Estimates for ideal, clean interfaces

When P63/mmc Pt2B(0001) on Pm-3m TmAu(111) is calculated with ML-estimated r2SCAN+rVV10, the interface separation energy is 3.6 J m⁻².
We ran ML-estimated r2SCAN+rVV10 on P42/mnm IrO2(110) on Pca21 PtGeSe(100) (remark: this method failed a lab check: work of separation) and found that its interface separation energy is 2.26 J m⁻².
When the hexagonal magnesium(0001)/CsCl-type PrMg(110) interface is calculated with ML-estimated r2SCAN+rVV10, the interface separation energy is 1.48 J m⁻².
We ran ML-estimated r2SCAN+rVV10 on the H-phase Ti2AlN(10-10)/hexagonal BaAg5(10-10) interface and found that its interface separation energy is 1.52 J m⁻².
When the hexagonal Ti2InN(0001)/rhombohedral RbTbSe2(0001) interface is calculated with ML-estimated r2SCAN+rVV10 (remark: this method failed a lab check: work of separation), the interface separation energy is 0.59 J m⁻².
When the hexagonal zirconium(0001)/monoclinic hafnium triselenide (101) interface is calculated with ML-estimated r2SCAN+rVV10 (remark: this method failed a lab check: work of separation), the interface separation energy is 3.25 J m⁻².
When the CuAu-I-type platinum manganese (110)/cubic YIr2(110) interface is calculated with ML-estimated r2SCAN+rVV10, the interface separation energy is 3.92 J m⁻².
We ran ML-estimated r2SCAN+rVV10 on the monoclinic Cu6Sn5(001)/orthorhombic palladium disulfide (001) interface (remark: this method failed a lab check: work of separation) and found that its interface separation energy is 0.71 J m⁻².
When the cubic Sc3InN(100)/rhombohedral Bi2Te2S(0001) interface is calculated with ML-estimated r2SCAN+rVV10 (remark: this method failed a lab check: work of separation), the interface separation energy is 1.76 J m⁻².
We ran ML-estimated r2SCAN+rVV10 on the orthorhombic Pt2Ge3(201)/cubic PtAl(100) interface and found that its interface separation energy is 2.26 J m⁻².
We ran ML-estimated r2SCAN+rVV10 on the cubic yttrium dodecaboride (100)/cubic lanthanum aluminate (100) interface (remark: this method failed a lab check: work of separation) and found that its interface separation energy is 2.07 J m⁻².
We ran ML-estimated r2SCAN+rVV10 on the orthorhombic scandium digermanide (010)/cubic dititanium carbide (100) interface and found that its interface separation energy is 2.83 J m⁻².